Machine-learning estimates, not calculations

Crystal  Space group  System  Functional  Remark  Result
Ge  -  H(i)–Te(Ge) pair  surrogate HSE06  -  E_b (neutral pair from neutral constituents, > 0 is attractive) 1.82 eV
monoclinic ZrO2  P21/c, monoclinic  cobalt hopping between interstitial positions, q = +1  surrogate r2SCAN  -  migration barrier 2.85 eV
GaAs  -  Ni(i)–C(As) pair  ML-predicted HSE06  shallow levels aren't counted  ε(0/-1) − E_v 0.53 eV
molybdenite (MoS2)  P63/mmc, hexagonal  Y(Mo)–N(S) pair  surrogate HSE06  shallow levels aren't counted  ε(0/-1) − E_v 0.22 eV
alpha-quartz GeO2  P3121, trigonal  K(i)–K(i) pair  surrogate HSE06  -  E_b (K(i)^{-1} + K(i)^{+1} → (K(i)-K(i))^{0}, > 0 is attractive) 1.55 eV
ZnO  P63mc  Si migration by the vacancy mechanism, wurtzite, on Zn's site, paired with a vacancy of Zn, charge -2  estimated HSE06  -  migration barrier 2.03 eV
hexagonal La2O3  P-3m1, trigonal  Cr(i)–Ta(La) pair  ML-estimated HSE06  shallow levels aren't counted  ε(+4/+3) − E_v 2.69 eV
SnO  P4/nmm  Mn migration by the interstitial mechanism, tetragonal, charge +1  estimated r2SCAN  -  migration barrier 0.65 eV
h-BN  -  Cu(i)–C(B) pair  surrogate HSE06  shallow levels aren't counted  ε(+1/0) − E_v 2.83 eV
monoclinic HfO2  P21/c, monoclinic  Re(Hf)–Nb(Hf) pair  ML-predicted HSE06  shallow levels aren't counted  ε(+2/+1) − E_v 3.47 eV
Si  -  P(Si)–Ag(Si) pair  surrogate HSE06  -  E_b (Ag(Si)^{-1} + P(Si)^{+1} → (Ag(Si)-P(Si))^{0}, > 0 is attractive) 1.16 eV
bixbyite In2O3  -  K(i)–W(In) pair  ML-HSE06  shallow levels aren't counted  ε(+3/+2) − E_v 2.49 eV
ordered Hf0.5Zr0.5O2  Pc, monoclinic  O(i)–Si(Hf) pair, atomically ordered alloy  ML-predicted HSE06  -  E_b (Si(Hf)^{+1} + O(i)^{0} → (Si(Hf)-O(i))^{+1}, > 0 is attractive) 1.04 eV
3C-SiC  F-43m, cubic  arsenic hopping between interstitial positions, q = +3  ML-HSE06  -  migration barrier 3.5 eV
monoclinic Ga2O3  -  Ni(i)–F(O) pair  ML-predicted HSE06  -  E_b (F(O)^{+1} + Ni(i)^{0} → (F(O)-Ni(i))^{+1}, > 0 is attractive) 0.21 eV
alpha-Al2O3  -  Zn(Al)–Se(O) pair  ML-estimated HSE06  -  E_b (Se(O)^{+2} + Zn(Al)^{+1} → (Se(O)-Zn(Al))^{+3}, > 0 is attractive) 1.97 eV
alpha-quartz SiO2  P3221  Re on Si's site next to interstitial Li  ML-estimated HSE06  shallow levels aren't counted  ε(+1/0) − E_v 4.7 eV
AlN  -  Si(N)–B(Al) pair  ML-predicted HSE06  shallow levels aren't counted  ε(+1/0) − E_v 2.37 eV
CaF2  Fm-3m  Na on Ca's site next to Si on F's site  surrogate HSE06  -  E_b (Na(Ca)^{-1} + Si(F)^{+5} → (Na(Ca)-Si(F))^{+4}, > 0 is attractive) 3.13 eV
zircon-type ZrSiO4  I41/amd, tetragonal  tin hopping between interstitial positions, q = +4  estimated r2SCAN  -  migration barrier 1.29 eV
GaN  -  O(i)–Na(i) pair  surrogate HSE06  shallow levels aren't counted  ε(+1/-1) − E_v 2.17 eV
AlAs  -  O(As)–Na(Al) pair  ML-predicted HSE06  -  E_b (Na(Al)^{-2} + O(As)^{+1} → (Na(Al)-O(As))^{-1}, > 0 is attractive) 2.22 eV
ZnTe  -  H(i)–Be(i) pair  surrogate HSE06  -  E_b (Be(i)^{0} + H(i)^{-1} → (Be(i)-H(i))^{-1}, > 0 is attractive) 0.48 eV
β-Si3N4  P63/m  La on Si's site next to Mg on Si's site  estimated HSE06  -  E_b (neutral pair from neutral constituents, > 0 is attractive) 1.59 eV
zinc-blende Si0.5Ge0.5  -  H(i)–Be(i) pair, atomically ordered alloy  ML-estimated HSE06  shallow levels aren't counted  ε(+1/-1) − E_v 0.92 eV
InGaZnO4  P2/m  Mg on Ga's site next to interstitial H, an ordered alloy  surrogate HSE06  -  E_b (Mg(Ga)^{-1} + H(i)^{+1} → (Mg(Ga)-H(i))^{0}, > 0 is attractive) 0.63 eV
Si2N2O  Cmc21  Cd on Si's site next to N on O's site  estimated HSE06  -  E_b (Cd(Si)^{-1} + N(O)^{0} → (Cd(Si)-N(O))^{-1}, > 0 is attractive) 0.98 eV
YOF  R-3m  Ti migration by the interstitial mechanism, rhombohedral, charge +2  ML-predicted r2SCAN  -  migration barrier 1.76 eV
zinc-blende BAs  F-43m, cubic  V(B)-mediated Ca(B) diffusion, q = +2  ML-predicted r2SCAN  -  migration barrier 3.6 eV
ceria (CeO2)  Fm-3m  Cl on O's site next to I on O's site  ML-HSE06  shallow levels aren't counted  E_c − ε(+4/+2) 2.83 eV
wurtzite BeO  P63mc, hexagonal  sulfur hopping between interstitial positions, q = -2  ML-r2SCAN  -  migration barrier 2.35 eV
C  Fd-3m, cubic  Li(C)–B(C) pair  surrogate HSE06  shallow levels aren't counted  E_c − ε(0/-1) 3.16 eV